Surrogate-model predictions

At the ML-predicted HSE06 level, N atom at an interstitial site, q = +1 in Al2O3 (corundum) shows a rate-limiting migration barrier of 2.81 eV.
At the surrogate HSE06 level, a Ni atom at an interstitial site next to an extra, interstitial Si atom in c-Si shows a binding energy evaluated at mid-gap of 0.61 eV.